Surrogate-model predictions

{"compound": "4H-silicon carbide", "system": "substitutional sulfur impurity at the carbon site complexed with a substitutional selenium impurity at the carbon site", "method": "ML-estimated DFT-HSE06", "remark": "shallow levels aren't counted", "ε(2+/+) − E_v [eV]": 2.45}
{"compound": "anatase titania", "system": "V_Ti-mediated Ta_Ti diffusion, 3- charge state", "method": "ML-estimated DFT-r2SCAN", "migration barrier [eV]": 2.77}